Estimates from a network trained on simulations (not first-principles results).

With ML-r²SCAN+rVV10 with HSE06 band edges, we obtain for Au(111) on MgTiO3(10−14) (ilmenite structure) a Schottky barrier Φn of 1.78 eV. With ML-r²SCAN+rVV10 with HSE06 band edges, we obtain for Zr-terminated CaZrO3 (010) covered by Cu (001) a Schottky barrier Φn of 2.17 eV. With ML-r²SCAN+rVV10 with HSE06 band edges, we obtain for Ta(110) on La2SiO5(−101) (X1 oxyorthosilicate structure) a Schottky barrier Φn of 2.02 eV. Calculations on Ti-terminated CaTiO3 (010) covered by Au (111) with ML-r²SCAN+rVV10 with HSE06 band edges yield a Schottky barrier Φn of 1.00 eV. With ML-r²SCAN+rVV10 with HSE06 band edges, we obtain for KBr (110) covered by CuZn (110) a Schottky barrier Φn of 2.64 eV. With ML-r²SCAN+rVV10 with HSE06 band edges, we obtain for SnO2 (101) covered by Ni (001) a Schottky barrier Φn of 0.01 eV. Calculations on Sr-terminated SrHfO3 (010) covered by Cd (0001) with ML-r²SCAN+rVV10 with HSE06 band edges yield a Schottky barrier Φn of 2.66 eV. With ML-r²SCAN+rVV10 with HSE06 band edges, we obtain for CaTiO3 (001) covered by Ir (001) a Schottky barrier Φn of 0.59 eV. With ML-r²SCAN+rVV10 with HSE06 band edges, we obtain for AlPO4 (10−12) covered by Re (0001) a Schottky barrier Φn of 2.86 eV. Calculations on LiCl (110) covered by Ag (001) with ML-r²SCAN+rVV10 with HSE06 band edges yield a Schottky barrier Φn of 3.73 eV. With ML-r²SCAN+rVV10 with HSE06 band edges, we obtain for corundum-structured Al2O3 (01−12) covered by CuPd (110) a Schottky barrier Φn of 4.45 eV. Calculations on SrMoO4 (001) covered by TiAl (101) with ML-r²SCAN+rVV10 with HSE06 band edges yield a Schottky barrier Φn of 0.60 eV.